Estimated by a model fitted to DFT

Task: estimate the surrogate r²SCAN+rVV10 result for Fm-3m ThGe(100) on I4/mcm Cr5B3(001).
Answer: work of separation 3.59 J/m2

Task: estimate the surrogate r²SCAN+rVV10 result for the α-silicon nitride-structured silicon nitride (10−10)/aluminum(001) interface (remark: this method failed its lab check).
Answer: work of separation 2.71 J/m2

Task: estimate the surrogate r²SCAN+rVV10 result for P63/mmc NiSb(10-10) on Fd-3m LaNi2(100).
Answer: work of separation 2.49 J/m2

Q: What does surrogate r²SCAN+rVV10 give for a bcc tungsten(110)/dicalcium germanide (100) stack (remark: this method failed a lab check: work of separation)?
A: The work of separation is 1.25 J/m2.

Task: estimate the surrogate r²SCAN+rVV10 result for Pnnm CuSe2(101) on P4/nmm PaAs2(001).
Answer: work of separation 1.07 J/m2

Q: What does surrogate r²SCAN+rVV10 give for a molybdenum diboride (10-11)/pentatitanium trisilicide (10-11) stack?
A: The work of separation is 4.58 J/m2.

Task: estimate the surrogate r²SCAN+rVV10 result for a palladium silicide (0001)/erbium(0001) stack.
Answer: work of separation 3.89 J/m2

Q: What does surrogate r²SCAN+rVV10 give for an YIr2(111)/Na2PtO2(011) stack (remark: this method failed a lab check: work of separation)?
A: The work of separation is 1.4 J/m2.

Q: What does surrogate r²SCAN+rVV10 give for the Al-terminated aluminum diboride (0001)/lanthanum(111) interface (remark: this method has passed no lab check, and failed one on pairs that react)?
A: The work of separation is 2.43 J/m2.

Q: What does surrogate r²SCAN+rVV10 give for a strontium oxide (100)/Bi2Te2Se(0001) stack?
A: The work of separation is 0.36 J/m2.

Task: estimate the surrogate r²SCAN+rVV10 result for a lead(100)/KYS2(10-14) stack (remark: this method failed a lab check: work of separation).
Answer: work of separation 0.43 J/m2

Task: estimate the surrogate r²SCAN+rVV10 result for a nickel(100)/vanadium monoboride (001) stack.
Answer: work of separation 5.04 J/m2

Task: estimate the surrogate r²SCAN+rVV10 result for a zirconium dodecaboride (110)/tantalum oxynitride (100) stack (remark: this method failed a lab check: work of separation).
Answer: work of separation 2.19 J/m2

Q: What does surrogate r²SCAN+rVV10 give for the lanthanum gallate (010)/calcium(111) interface (remark: this method failed a lab check: a work of adhesion's change between two substrates)?
A: The work of separation is 3.34 J/m2.

Task: estimate the surrogate r²SCAN+rVV10 result for P63/mmc Ho(10-10) on P-62m Pt2Ge(10-10).
Answer: work of separation 4.16 J/m2

Task: estimate the surrogate r²SCAN+rVV10 result for the niobium pentoxide (111)/cerium(001) interface (remark: this method failed a lab check: a work of adhesion's change between two substrates).
Answer: work of separation 2.64 J/m2

Task: estimate the surrogate r²SCAN+rVV10 result for the osmium diboride (110)/hafnium(0001) interface (remark: this method has passed no lab check, and failed one on pairs that react).
Answer: work of separation 5.28 J/m2

Task: estimate the surrogate r²SCAN+rVV10 result for a Ti2GaC(0001)/tantalum pentoxide (110) stack (remark: this method failed a lab check: work of separation).
Answer: work of separation 2.93 J/m2

Task: estimate the surrogate r²SCAN+rVV10 result for a Pt3Te4(0001)/tantalum nitride (10-11) (P-62m) stack.
Answer: work of separation 1.08 J/m2

Q: What does surrogate r²SCAN+rVV10 give for a tantalum phosphide (001)/Cu15Si4(100) stack?
A: The work of separation is 4.14 J/m2.

Q: What does surrogate r²SCAN+rVV10 give for R-3c Ga2O3(0001) on C2/m In2Ge2O7(010)?
A: The work of separation is 2.09 J/m2.

Q: What does surrogate r²SCAN+rVV10 give for P63/mmc Ti3Al(20-21) on R-3m NaN3(01-12) (remark: this method failed a lab check: work of separation)?
A: The work of separation is 0.96 J/m2.

Task: estimate the surrogate r²SCAN+rVV10 result for a discandium carbide (01-11)/Ta2Ni(110) stack.
Answer: work of separation 3.5 J/m2

Q: What does surrogate r²SCAN+rVV10 give for a Ni2In3(10-10)/zirconium dichloride (0001) stack (remark: this method failed a lab check: work of separation)?
A: The work of separation is 0.28 J/m2.

Task: estimate the surrogate r²SCAN+rVV10 result for an indium phosphide (100)/cadmium tin arsenide (100) stack.
Answer: work of separation 1.37 J/m2

Task: estimate the surrogate r²SCAN+rVV10 result for a nickel oxide (100)/Ba3TiS5(001) stack.
Answer: work of separation 0.74 J/m2

Q: What does surrogate r²SCAN+rVV10 give for a PtIn2(110)/RbPrSe2(10-14) stack (remark: this method failed a lab check: work of separation)?
A: The work of separation is 0.72 J/m2.

Q: What does surrogate r²SCAN+rVV10 give for P42/mnm TaO2(101) on Pm-3m HfRu(110)?
A: The work of separation is 2.56 J/m2.

Task: estimate the surrogate r²SCAN+rVV10 result for an AlB2-type yttrium disilicide (10-10)/zinc orthostannate (001) [spinel (100)] stack (remark: this method failed a lab check: work of separation).
Answer: work of separation 1.54 J/m2

Task: estimate the surrogate r²SCAN+rVV10 result for Fm-3m SrF2(111) on P-3m1 SrMg2N2(10-11).
Answer: work of separation 0.39 J/m2

Q: What does surrogate r²SCAN+rVV10 give for Pm-3m YPt3(110) on Cc Cu2GeSe3(010) (remark: this method failed a lab check: work of separation)?
A: The work of separation is 2.47 J/m2.

Q: What does surrogate r²SCAN+rVV10 give for an YZn(100)/Ta3Al2C(100) stack?
A: The work of separation is 3.58 J/m2.